Output of a DFT surrogate (not simulated directly):

a-GeSiHfON (19.1 at.% Ge, 13.4 at.% Si, 3.6 at.% Hf, 47.3 at.% O and 16.6 at.% N)
functional: ML-r²SCAN with HSE06's shift
remark: a learned potential made the glass; this method failed a lab check
predicted Tauc optical gap: 4.2 eV

strontium germanate/Sr₀.₅Ba₀.₅TiO₃ interface, coherently strained to (001)-oriented SrTiO₃
functional: an ML model of a dielectric-dependent hybrid with spin–orbit coupling
remark: this method failed a lab check
ΔE_c (Ba₀.₅Sr₀.₅TiO₃ relative to SrGeO₃): 1.3 eV

Al₉Fe₄Hf₁₁ [#65]
functional: ML-r²SCAN
predicted band-gap energy: 0.0 eV

(111)-oriented Ir₂Rh₃ surface [#213]
functional: ML-r²SCAN
WF: 5.1 eV

β-Al₀.₂₅In₀.₅Ga₁.₂₅O₃/β-In₀.₂₅Al₀.₇₅GaO₃ interface, coherently strained to (010)-oriented β-In₀.₅Ga₁.₅O₃
functional: an ML model of a dielectric-dependent hybrid with spin–orbit coupling
remark: this method failed a lab check
ΔE_v (β-Al₀.₂₅In₀.₅Ga₁.₂₅O₃ relative to β-Al₀.₇₅In₀.₂₅GaO₃): 0.1 eV

BiInO3 [Cmcm], (152) surface
functional: ML-r²SCAN
surface energy per unit area: 0.7 J/m2

Bi₄SrN₈ [#166], Vac_Sr×, in the strontium-rich limit
functional: ML-r²SCAN+U
formation enthalpy: 5.2 eV

Sc₅AsTe₄ [#87]
functional: ML-r²SCAN
incompressibility: 68 GPa